{"formula": "interface of MgₓZn₁₋ₓO (x = 0.25) with AlₓGa₁₋ₓN (x = 0.125), pseudomorphic on ZnO(0001)", "xc": "ML-HSE06 + spin-orbit coupling", "remark": "this method failed a lab check", "conduction band step from Mg₀.₂₅Zn₀.₇₅O to Al₀.₁₂₅Ga₀.₈₇₅N [eV]": 0.10}
{"formula": "Pu₃TcBi₄Ru₄O₂₄", "sg": "P2₁2₁2₁", "xc": "ML-r2SCAN", "remark": "without LO-TO splitting", "highest-frequency Γ mode without LO–TO splitting [cm⁻¹]": 776}
{"formula": "melt-quenched amorphous (La₂O₃)₀.₃₉₉(SiO₂)₀.₆₀₁", "xc": "ML-r2SCAN", "remark": "a learned potential made the glass", "DC dielectric constant": 15.8}
{"formula": "I-42m Zr₃GeO₈ (001) contacted by P6₃/mmc ZrNi₃ (10-10)", "xc": "ML-r2SCAN+rVV10 with HSE06 band edges", "remark": "this method failed a lab check", "Φ_Bn [eV]": 1.38}
{"formula": "Th3NdMn2Mo2O12", "sg": "P1", "xc": "ML-r2SCAN+U", "remark": "without LO-TO splitting", "highest-frequency Γ mode without LO–TO splitting [cm⁻¹]": 652}
{"formula": "calcium tungsten carbide (Ca₃WC₃)", "sg": "Cmmm", "xc": "ML-PBEsol", "bulk modulus K [GPa]": 72}
{"formula": "Sr₂La₃ScSe₆S₂", "sg": "P1", "case": "F_S center", "xc": "ML-r2SCAN with HSE06 band edges", "remark": "further charges may be stable", "(+/0) donor level above the valence band [eV]": 2.20}
{"formula": "Sc₆GaTe₃S₂", "sg": "C2/m", "xc": "ML-r2SCAN+rVV10", "bulk modulus K [GPa]": 80}